* BaSrCrSnO6 (F-43m): ML-r²SCAN+U shifted to the HSE06 gap predicted absorption onset energy minus bandgap 0.20 eV
* C₁₇H₁₉ClAs₂S (Pc, no. 7): ML-r²SCAN+rVV10 shifted to the HSE06 gap predicted absorption onset energy minus bandgap 0.06 eV